Estimates from a network trained on simulations for real and hypothetical materials:

Within ML-r2SCAN with HSE06 band edges, a substitutional vanadium impurity at the W site in W₂ScN₅ (Cmcm, no. 63) (remark: further charges may be stable) is found to have an E(0/-) - E_VBM of 0.43 eV. Within ML-HSE06 hybrid DFT, a-SiMgTaON (29.7 at.% Si, 5.9 at.% Mg, 1.5 at.% Ta, 50.3 at.% O and 12.6 at.% N) (remark: a learned potential made the glass) is found to have an estimated E_gap (incl. tail states) of 4.41 eV. the Mn₃S₄(321) surface (I-43d, no. 220) was studied in ML-r2SCAN meta-GGA, where its surface energy σ equals 0.45 J m⁻². CaMg2Ga2 (I4/mmm) was studied in ML-r2SCAN meta-GGA, where its elastic shear modulus equals 29.0 GPa. Within an ML model of a dielectric-dependent hybrid+SOC, the SrHfO₃–Ba₀.₅Pb₀.₅TiO₃ heterointerface, (001) orientation, at the in-plane lattice constant of Ba₀.₅Pb₀.₅SnO₃ (remark: this method failed a lab check) is found to have a valence band offset ΔEv (positive if lower in Ba₀.₅Pb₀.₅TiO₃) of -1.20 eV. the ZnS(11-20) surface (P6₃mc, no. 186) was studied in ML-r2SCAN meta-GGA, where its IP equals 6.35 eV. ZrSnZn₂As₄ (I-4, no. 82) (at 300 K) was studied in ML-r2SCAN+rVV10, where its monoisotopic lattice thermal conductivity equals 7.0 W/(m·K). Bi₃SbS₆ (P2₁, no. 4) was studied in ML-r2SCAN+rVV10, where its elastic shear modulus equals 14.8 GPa. Within ML-DFT (PBEsol), Ir2Ni3 (I4/mmm) is found to have an estimated band gap of 0.00 eV. the Ca₀.₅Pb₀.₅HfO₃–PbHfO₃ heterointerface, (001) orientation, at the in-plane lattice constant of Ba₀.₅Pb₀.₅Zr₀.₂₅Sn₀.₇₅O₃ was studied in an ML model of a dielectric-dependent hybrid+SOC (remark: this method failed a lab check), where its valence band offset ΔEv (positive if lower in PbHfO₃) equals 0.16 eV. Within ML-r2SCAN+rVV10 with HSE06 band edges, Sb₂Te₃ monolayer supported on Pb(100) (remark: this method failed a lab check) is found to have an n-type SBH of -0.22 eV. Within ML-r2SCAN meta-GGA, Au₃Li₂ (P4₁32, no. 213) is found to have an elastic shear modulus of 21.8 GPa. (V,Sn)Ox-inserted amorphous SiO₂/HfO₂ (inserted cations: 75% V, 25% Sn) was studied in ML-r2SCAN meta-GGA (remark: a learned potential made the glass; this method failed a lab check; the HfO2 is largely crystalline), where its threshold voltage shift equals -0.178 V. Fe-P-B-Ta amorphous alloy (9 at.% P, 3 at.% B and 3 at.% Ta, balance Fe) was studied in ML-r2SCAN meta-GGA (remark: a learned potential made the glass), where its energy of formation from the elements equals 0.02 eV atom⁻¹. Within an ML model of the study of adsorption in HSE06+D4 (starting from r2SCAN's structures), the CuMg₄Y(110) surface (Cmmm, no. 65) is found to have a HSE06-D4 Ead of S of -2.72 eV. Within ML-r2SCAN meta-GGA, Ca2LaSc (P4mm) is found to have a plasma frequency ωp of 1.83 eV. Dion–Jacobson layered perovskite Ta₂LaCsO₇ was studied in ML-r2SCANh, where its high-frequency dielectric constant equals 3.79. Nb₆CsSe₈ (P-6, no. 174) was studied in ML-r2SCAN meta-GGA, where its room-temperature resistivity equals 264 uOhm cm. Within ML-r2SCAN+U, Pt₂PdFeO₆ (Cmmm, no. 65) (remark: without LO-TO splitting) is found to have a highest-frequency Γ mode without LO–TO splitting of 733 cm-1. Within ML-r2SCAN meta-GGA, Mn in Rh at 850 K is found to have a ΔG_seg at grain boundaries of -0.12 eV. Within ML-r2SCAN+rVV10, Ca(111) on PtSi(011) (MnP structure) (remark: this method failed a lab check) is found to have a work of separation W_sep of 2.59 J m⁻². Within ML-r2SCAN+rVV10 with HSE06 band edges, the SnO₂(100)/V₂O₅(001) heterointerface is found to have a valence band offset ΔEv (positive if lower in V₂O₅) of 0.82 eV. Within ML-r2SCAN meta-GGA, Re₂ZnN₄ (Imm2, no. 44) is found to have an E_form of -0.10 eV atom⁻¹. RbLi₃P₄O₁₂·4H₂O (Imm2, no. 44) was studied in ML-r2SCAN+rVV10, where its elastic shear modulus equals 16.5 GPa. the As₂Se₃(010)/PbS(100) heterointerface, fit 2 was studied in ML-r2SCAN+rVV10 with HSE06 band edges, where its valence band offset ΔEv (positive if lower in PbS) equals -1.18 eV. Within ML-r2SCAN+rVV10 with HSE06 band edges, monolayer PdSe2 on Ru(0001) (remark: this method failed a lab check) is found to have an n-type SBH of 1.07 eV. Within ML-HSE06 hybrid DFT, an As vacancy defect (Vac(As)) in GeSi₂As (P-3m1, no. 164) (remark: further charges may be stable) is found to have an E(0/-) - E_VBM of 0.20 eV. Dilute-limit Pt incorporation in A15 Nb was studied in ML-r2SCAN meta-GGA, where its dissolution energy from the elemental solute equals -2.17 eV. Within ML-r2SCAN+rVV10 with HSE06 band edges, Pd₃Sn(111) on top of Ba₃SiO₅(112) (remark: this method failed a lab check) is found to have an n-type SBH of 4.19 eV. Within ML-r2SCAN+rVV10, the BaGe₃S₄(100) surface (P2₁/m, no. 11) is found to have an IP of 5.03 eV. Within ML-r2SCAN meta-GGA, ZrSi₂N₄ (P1, no. 1) is found to have a κL (avg., isotopically pure, 300 K, r2SCAN-BTE) of 14.6 W/(m·K). Bi₄AlScLu₂O₁₂ (P6₃, no. 173) was studied in ML-r2SCAN meta-GGA, where its hole effective mass mh* equals 3.16 mₑ.